Neural-network predictions for real and hypothetical materials (not calculations).

crystal & symmetry & theory & result \\
\hline
Li$_2$S$_4$SrTi & I$\bar{4}$2m, tetragonal & ML-r2SCAN shifted to the HSE06 gap & direct-transition absorption coefficient α(589 nm) 0.0 per μm \\
MoNa$_2$S$_4$ & Imma, orthorhombic & ML-DFT (r2SCAN) & saturation magnetisation μ_0M_s 0.002 T \\